Formula & Symmetry & Case & Functional & Remark & Result \\
\hline
TaTe$_2$(20-1) [C2/m] deposited on Mg$_3$Nb$_6$O$_{11}$(11-20) [P-3m1] & - & - & ML-r2SCAN+rVV10 with HSE06 band edges & this method failed a lab check & electron barrier 0.65 eV \\
glassy SiB$_{6.308}$C$_{0.385}$ (ρ = 2.234 g/cm³) & - & - & ML-r2SCAN+rVV10 & a learned potential made the glass & formation energy 0.29 eV/atom \\
Gd$_2$Mn$_2$O$_3$Se$_2$ & I-4m2 & - & ML-r2SCAN+rVV10 & - & shear modulus 38.0 GPa \\
ordered CuIn$_{0.5}$Al$_{0.5}$S$_2$ & I-4 & substitutional Be impurity at the Al site ($\mathrm{Be_{Al}}$) & ML-r2SCAN with HSE06 band edges & further charges may be stable & transition level above valence band (0/-1) 0.26 eV \\
Bi2SnSe4 & R-3m & - & ML-r²SCAN & - & formation energy -0.43 eV/atom \\
In$_3$Mo$_6$N$_4$(0001) slab & P-6m2 & - & ML-RPBE & - & adsorption energy of H by RPBE 0.24 eV \\
Zn$_2$VWO$_6$(001) slab & P2$_1$/c & - & ML-r2SCAN+U+rVV10 & - & ionization energy 4.70 eV \\
Si with an amorphous Zr$_{0.6}$Y$_{0.4}$O$_{1.8}$ overlayer & - & - & ML-r2SCAN with hybrid band edges & a learned potential made the glass; this method failed a lab check & electron barrier 1.40 eV \\
Zr6CrTe2 & P-62m & - & ML-r²SCAN & - & formation energy -0.45 eV/atom \\
Mn$_3$Re$_2$Ir$_8$Os$_3$Se$_2$F$_6$ & P3m1 & - & ML-r²SCAN & - & estimated band gap 0.00 eV \\
red lead (Pb$_3$O$_4$) & - & Zn at an interstitial site ($\mathrm{Zn_{i}}$) & an ML model of the study of a defect (r2SCAN, against HSE06's band edges, with one trapped carrier's self-interaction removed) & further charges may be stable & defect's formation energy in mid-gap, under the growth that favours it 1.82 eV \\
Sr2AuAs & Fm-3m & - & ML-r²SCAN & - & mean lattice thermal conductivity with one isotope of each element at 300 K by the Boltzmann equation in r2SCAN 1.14 W/(m K) \\
CdS(100) [F-43m] grown on AgLaOS(001) [P4/nmm] & - & - & ML-r2SCAN+rVV10 with HSE06 band edges & - & valence offset (film less substrate) -0.73 eV \\
VGe2 on AlN(0001) & - & - & ML-r²SCAN & - & interface energy 2.21 J/m² \\
Ga in Pt at 550 K & - & - & ML-r²SCAN & - & free energy of segregation to grain boundaries -0.11 eV \\
Si5Ge7H2O20 & P21 & - & ML-r²SCAN & - & bulk modulus 23.7 GPa \\